Output of a DFT surrogate for materials that may not exist

ML-r2SCAN meta-GGA gives cubic AlYN2 [Fd-3m] a modulus of rigidity (G) of 111 GPa.